Estimated by a model fitted to DFT

Q: What does estimated HSE06 give for the 1NN complex of As occupying one Si site with the Re_Si substitutional defect in α-quartz SiO2 (remark: shallow levels aren't counted)?
A: The distance of the 0/-1 level below the conduction band is 2.58 eV.